Rough figures, taken from calculations and perturbed at random.

The E_seg (relative to bulk GaN) obtained with approximate HSE06 for the hydrogen interstitial at the interface between Al₀.₂₅Ga₀.₇₅N and the GaN(0001) substrate (sheet concentration of 2.85×10¹⁴ atoms/cm²) is about 0.0 eV.
Next is the Sb_Si-Fᵢ complex in Si, where approximate HSE06 puts the association energy for neutral pair from neutral constituents (energy cost of separating the pair) at about 1.58 eV.
Approximate r2SCAN predicts the (1+/0) charge transition level above the VBM for the Ca_Al-Hf_Al complex in AlN to be about 0.64 eV.
Here the association energy for neutral pair from neutral constituents (energy cost of separating the pair) for the P_Te-Va_Te complex in ZnTe (remark: P_Te–v_Te can rearrange into a lower defect; v_Te can rearrange into a lower defect) is given by approximate HSE06 as about 0.91 eV.
With the approximate HSE06 functional, the migration barrier within the (0 0 1) plane for beryllium hopping between interstitial positions in AlN (q = +2) (remark: The lowest form's or the saddle's largest moves, in the smaller cell and then in HSE06, add up to over 0.8 Å, so HSE06's value is less sure) works out to about 1.39 eV.
Result for the N_B-Va_B complex in h-BN (remark: v_B can rearrange into a lower defect), approximate PBE0 level, association energy for (N_B-Va_B) (q = +1) formed from N_B (q = +1) + Va_B (q = 0) (energy cost of separating the pair): 3.16 eV.
Based on approximate r2SCAN, the energy at the top of the highest solute-atom jump for vacancy-assisted diffusion of substitutional indium on iridium sites in Ir is estimated at 0.80 eV.
Approximate HSE06 predicts the association energy for neutral pair from neutral constituents (energy cost of separating the pair) for the N_C-Sn_C complex in diamond (C) to be about 1.97 eV.
At the approximate r2SCAN+rVV10 with HSE06 band edges level, the barrier height ΦBn for Pnma PtSi(101) on P-62m CaAgP(10-10) (remark: this method failed a lab check: a barrier's change between two metals on one substrate) is about -0.1 eV.
In the approximate HSE06 with spin–orbit coupling description of the In₀.₆₈₇₅Ga₀.₃₁₂₅As₀.₅₆₂₅P₀.₄₃₇₅/InP₀.₅₆₂₅As₀.₄₃₇₅ heterojunction grown on InP(001), the conduction-band offset (InAs₀.₄₃₇₅P₀.₅₆₂₅ minus In₀.₆₈₇₅Ga₀.₃₁₂₅As₀.₅₆₂₅P₀.₄₃₇₅) is -0.1 eV.
Modelling the Ca_Al-N_O complex in α-Al₂O₃ with approximate r2SCAN, one finds that the minimum energy found with respect to the nearest pair for charge -2 and defect–defect distance 4.16 Å is about -0.4 eV.
What does approximate HSE06 give for the association energy for neutral pair from neutral constituents (energy cost of separating the pair) of the Sb_Ge-Sb_Ge complex in rutile GeO₂? about -0.54 eV.
The metastable (2+/1+) charge transition level below the CBM obtained with approximate HSE06 for Sr on Hf's site next to W on Hf's site in HfZrO4 (Pc, an ordered alloy) (remark: the host may rearrange around Sr_Hf–W_Hf(+2)) is 4.72 eV.
